According to an ML model of a dielectric-dependent hybrid + spin-orbit coupling, the junction between KNb₀.₇₅Ta₀.₂₅O₃ and SrHf₀.₂₅Zr₀.₇₅O₃ on a (001) Ca₀.₅Pb₀.₅HfO₃ substrate (remark: this method failed a lab check) has a barrier height for holes going from the first layer to the second layer of 0.60 eV. At the ML-PBEsol level, Nb₅Sb₉Se₂₀ (P1, no. 1) shows a modulus of rigidity of 16.0 GPa. According to ML-r2SCAN+rVV10, ThZr2Se6 (P-31m) has an electron band mass of 1.02 m_e. According to ML-r2SCAN, Au₁₇Ag₉Lu (Imm2, no. 44) has a bulk modulus K of 130 GPa. According to ML-r2SCAN, PaZn₂Rb₃O₆ (P-3m1, no. 164) has an electron band mass of 0.80 m_e. At the ML-r2SCAN level, Lu₂Pr₅As₄ (I4/mmm, no. 139) shows a modulus of rigidity of 38.9 GPa. According to ML-r2SCAN+rVV10 with HSE06 band edges, Rh (001) deposited on ScN (001) (rock salt type) has a ΦBn of 0.12 eV. According to ML-r2SCAN, ordered Ta₀.₈Nb₀.₂As (P6/mmm, no. 191) has a bulk modulus K of 174 GPa.